Approximate values from a learned model for known or invented materials

A (001)-oriented surface of tetragonal SnBe3 in P-4m2, No. 115 was studied in an ML model of the study of adsorption in HSE06+D4 (starting from r2SCAN's structures), where its adsorption energy of sulfur from HSE06 with the D4 dispersion correction equals -1.63 eV.

Within ML-RPBE, a (010)-oriented surface of orthorhombic HfTi4N5 in Immm, No. 71 is found to have a RPBE adsorption energy of N of 0.81 eV.

A (11-22)-oriented surface of hexagonal PaGa3 in P63/mmc, No. 194 was studied in an ML model of the study of adsorption in HSE06 (starting from r2SCAN's structures), where its HSE06-calculated hydrogen adsorption energy ΔE_H equals -0.30 eV.

Within ML-RPBE, a (112)-oriented surface of tetragonal Y3Au5 in P-4m2, No. 115 is found to have a RPBE adsorption energy of H of -0.22 eV.

Within ML-RPBE, a (20-21)-oriented surface of hexagonal V5Ge3B in P63/mcm, No. 193 is found to have a RPBE adsorption energy of C of 1.51 eV.

A (101)-oriented surface of monoclinic Ru3Ge in P21, No. 4 was studied in an ML model of the study of adsorption in HSE06+D4 (starting from r2SCAN's structures), where its adsorption energy of hydrogen from HSE06 with the D4 dispersion correction equals -0.87 eV.

A (100)-oriented surface of cubic MgZn3S4 in P-43m, No. 215 was studied in an ML model of the study of adsorption in HSE06 (starting from r2SCAN's structures), where its ΔE_ads(H2O) at the HSE06 level equals -0.69 eV.

A (001)-oriented surface of tetragonal CrNi2 in I4/mmm, No. 139 was studied in ML-r2SCAN meta-GGA, where its r²SCAN adsorption energy of OH equals -0.51 eV.